# Neural-network predictions (not simulated directly)

compound & theory & specific interface energy γi [J m⁻²] \\
\hline
MgGa2 on SiGe(001) & ML-r2SCAN meta-GGA & 0.66 \\
HfGe on SiGe(110) & ML-r2SCAN meta-GGA & 1.14 \\
SiGe (100) covered by PdCu & ML-r2SCAN meta-GGA & -0.87 \\
6H-SiC (0001) covered by LaZn4 & ML-r2SCAN meta-GGA & 1.74 \\
GaN (000-1) covered by W5Si3 & ML-r2SCAN meta-GGA & 1.86 \\
Ni3Si on SiGe(110) & ML-r2SCAN meta-GGA & 0.89 \\
GaAs (100) covered by Sc3CoC4 & ML-r2SCAN meta-GGA & -0.25 \\
6H-SiC (0001) covered by Hf3Si2 & ML-r2SCAN meta-GGA & 1.80 \\
diamond (100) covered by HfPd3 & ML-r2SCAN meta-GGA & 4.69 \\
β-Ga2O3 (010) covered by RhSn2 & ML-r2SCAN meta-GGA & 1.48 \\
ScB2 on CdS(000-1) & ML-r2SCAN meta-GGA & -0.50 \\
Pd on SiGe(110) & ML-r2SCAN meta-GGA & -3.67 \\